Every entry in this file is a machine-learned estimate of what the listed functional would return, not a calculated or measured result. Some random noise has been added.

ML-estimated r2SCAN+rVV10 | Re(0001) bonded to Pb-ended PbTiO3(100) (tetragonal perovskite structure) with O at an areal density of 8.4 nm^-2 in between (remark: this method failed a lab check: a work of adhesion's change between two substrates) | relaxed work of adhesion | 0.5 J/m2
Turning to a single Co interstitial as a nearest neighbour of an interstitial vanadium atom in La2O3, the ML-estimated HSE06 pair binding strength (energy by which the neutral pair lies below its separate neutral constituents) amounts to 1.7 eV.
Estimated neutral-state binding energy for Al at an interstitial site in the first coordination shell of substitutional N on the O site in LaAlO3 (ML-estimated HSE06): 4.4 eV.
Applied to Mo(110) on HfO2(111) (baddeleyite structure) with 8.2 atoms of S per square nanometre where the two meet (remark: this method failed a lab check: a work of adhesion's change between two substrates), ML-estimated r2SCAN+rVV10 gives the relaxed work of adhesion as about 0.31 J/m².
